Estimates, from a fitted model

compound | ML-estimated band gap [eV]
PbLaTlS4: 1.7
RbReF8: 3.2
Zn3AgSn2O6: 2.4
Cu3As0.44Sb0.56S4: 1.0
SrCo1.9Mn0.1P2O8: 3.6
MgLi2GeO4: 6.0
CeSCl: 2.3
TbTeCl: 1.8
Ag4Rb2Sb4S9: 2.1
Ru3Ba4O10: 0.28
Ca2As2O7: 5.1
Ga5NiTe8: 0.9
ZnCuW2O8: 2.4
CuSe2C: 2.3
MnSi3P3: 1.1
Sn0.25Pb0.75BrCl: 3.5
Ba3La2P4S16: 3.6
Al0.13Ga0.87As: 1.6
ZnNb2Ca3O9: 3.9
CsGd0.9Ho0.1ZnTe3: 2.0
HgEuRbSe3: 1.5
Bi2Dy2SeI2O14: 3.6
GaIn7P8: 1.5
FeHfAsIF14: 3.4